At the ML-r2SCAN+rVV10 level, PuMg7Pb14I44Cl in P-1 shows a hole mass (along c) of 10.4 m_e.
According to ML-r2SCAN+rVV10, Rb4BaGe2I2Br9 in P-1 has a hole mass (along c) of 1.82 m_e.
According to ML-DFT-r2SCAN, Li2ScTcN4 in Pmn21 has a hole mass (along c) of 3.4 m_e.
At the ML-DFT-r2SCAN level, CaBe3Cd10S26 in Pmn21 shows a hole mass (along c) of 1.78 m_e.